Estimates, from a fitted model

Columns: ML-estimated band gap [eV]; ML-estimated Debye characteristic temperature [K]; ML-estimated bulk modulus [GPa]
ScMnPO 0.78 397 98
EuIBr₀.₉₄Cl₀.₀₆ 3.0 151 29.6
CsTl₀.₉Br₀.₀₅Cl₂.₉₅ 2.4 134 17.0
RhErSe₃ 0.70 247 91
SrCu₂SnSe₄ (Ama2, No. 40) 1.6 217 42.9
Zn₀.₂₃Mg₀.₇₇WO₄ 4.1 428 154
Sr₈Dy₃Ag₃Se₂S₁₂ 2.4 266 58
GaSbH9Si3Cl3 4.4 190 10.0
GaSe₀.₂Te₀.₈ 1.5 189 34.7
Cs₂AgBi₀.₁₆Sb₀.₈₄Br₆ 2.1 139 22.8
BaZrSe₃ (Pnma, No. 62) 1.1 226 61
Tl₂ZnGe₂Se₆ 1.8 163 25.6
Sc0.99Mn0.01TaO4 5.0 511 200
NaY(TeO₃)₂ 3.9 289 40.5
Ba₇Si₅S₁₅ 4.0 236 38.6
Zn(SbS₂)₂ 1.8 206 25.3
Rb2Hg3S4 2.6 145 25.7
CsFe(SeO3)2 2.7 245 33.3
Pb₀.₈₁Ag₀.₁₉Se 0.41 159 49.7
BaZnBr₄ (I4₁/a, No. 88) 5.4 152 22.0
Ge(SO₃)₂ 5.8 318 20.5
CrNaOS 2.1 454 90
Ba₃GeSe₅ 2.1 194 33.5
Ba₂Se₅Ga₂ 2.4 200 37.7
Ag₆Co₂K₃P₃S₁₄ 2.3 224 41.0
CsPr2Br7 4.8 142 18.9
TiInO3 2.4 389 102
N0.1P0.9 0.9 342 31.4
Ba₆Eu(BrF₆)₂ 4.5 250 52
Rb2NaFeCl6 2.2 211 22.5
LiYSe3O8 4.8 315 42.7
EuIn0.08Cr0.92S3 (Pnma) 0.9 314 85